ML estimates (not simulated directly).

Crystal & Symmetry & Case & Method & Remark & Result \\
\hline
K$_2$Cu$_3$HfS$_5$ & Cmcm, No. 63 & - & ML-r2SCAN & - & unscreened plasma frequency 1.68 eV \\
1L SnS supported on TaN(110) & - & - & ML-r²SCAN+rVV10 & - & rigid work of separation 3.93 J/m2 \\
amorphous Si–Ta–Al–O (20 at.% Si, 7.9 at.% Ta, 4.9 at.% Al and 67.2 at.% O) & - & - & ML-r²SCAN+rVV10 & a learned potential made the glass & gravimetric density 3.61 g/cm³ \\
amorphous Si–Al–O–N (27.5 at.% Si, 11.2 at.% Al, 40.5 at.% O and 20.8 at.% N) & - & - & ML-r²SCAN+rVV10 & a learned potential made the glass & energy of formation -2.29 eV/atom \\
Cs$_4$Be$_3$ZnTe$_4$S$_2$ & Cm, No. 8 & at 300 K & ML-r²SCAN+rVV10 & - & κ$_L$ (isotopically pure) 0.71 W m⁻¹ K⁻¹ \\
1L α-In$_2$Se$_3$ (octahedral In down) supported on Co(10$\bar{1}$0) & - & - & ML-r²SCAN+rVV10 & - & rigid work of separation 3.11 J/m2 \\
amorphous SiO$_2$/HfO$_2$ stack with an oxide layer whose cations are 75% polonium and 25% strontium & - & - & ML-r2SCAN & a learned potential made the glass; this method failed a lab check; the HfO2 is largely crystalline & threshold-voltage change (ΔV$_{TH}$) -0.943 V \\
Ca$_5$Sn$_2$As$_6$ & Pbam, No. 55 & Al-on-Ca substitution (Al$_\text{Ca}$) & ML-DD-RSH-CAM & further charges may be stable & trap level E$_t$ − E$_v$ (-/0) 0.87 eV \\
Er2Al3B3N8 & P-1 & - & ML-r2SCAN & - & electron effective mass m* 1.17 mₑ \\
YZnIr6 & Fm-3m & - & ML-r2SCAN & - & E$_{form}$ -0.23 eV/atom \\
NaSbO$_2$ & C2/c, No. 15 & Zn interstitial defect (Zn$_\text{i}$), in the growth that favours it most & ML-r²SCAN with HSE06 band edges & further charges may be stable & E$_{form}$ (E$_F$ at midgap) 2.59 eV \\
Na(110) on Pd-ended PdCoO2(0001) (delafossite structure) & - & - & ML-r²SCAN+rVV10 & this method failed a lab check & W$_{sep}$ 2.68 J/m2 \\
CdS$_2$O$_7$ & P$\bar{1}$, No. 2 & - & ML-r2SCAN & - & static ε$_r$ 5.26 \\
Na$_2$CaZnAs$_2$ & Pmc2$_1$, No. 26 & As vacancy (V$_\text{As}$) & ML-HSE06 & further charges may be stable & trap level E$_t$ − E$_v$ (-/0) 1.07 eV \\
R-3m Bi2Te3(0001) on P63mc AlN(11-20) & - & - & ML-r²SCAN+rVV10 with HSE06 band edges & - & valence-band edge of Bi$_2$Te$_3$ above that of AlN 1.09 eV \\
F-43m CdSe(100) on I4122 CdAs2(110), fit 2 & - & - & ML-r²SCAN+rVV10 & this method failed a lab check & W$_{sep}$ 0.74 J/m2 \\
C12H14Br2CuN2 & P21/c & - & ML-r²SCAN+rVV10 & - & E$_{form}$ -0.10 eV/atom \\
HfAu$_6$In & C2/m, No. 12 & - & ML-r2SCAN & - & estimated energy gap 0.00 eV \\
amorphous CoTaB (atomic ratio Co:Ta:B = 53:40:7) & - & - & ML-r2SCAN & a learned potential made the glass & gravimetric density 13.23 g/cm³ \\
a-HfSiO$_4$ with a largely disordered Zn overlayer & - & - & ML-r2SCAN & a learned potential made the glass & unrelaxed work of adhesion 0.45 J/m2 \\
film of Ru(0001) on TiB(101) & - & - & ML-r²SCAN+rVV10 & this method failed a lab check & W$_{sep}$ 4.84 J/m2 \\
amorphous Ti–Nb–Si–O (17.3 at.% Ti, 11 at.% Nb, 3.1 at.% Si and 68.5 at.% O) & - & - & ML-r²SCAN+rVV10 & a learned potential made the glass & Young's modulus E 93 GPa \\
LiN$_3$O$_8$ & C2/c, No. 15 & C-on-N substitution (C$_\text{N}$) & ML-r²SCAN with HSE06 band edges & further charges may be stable & trap level E$_t$ − E$_v$ (-/0) 2.56 eV \\
InVO3 & Pc & - & ML-r²SCAN+U & - & estimated energy gap 0.87 eV \\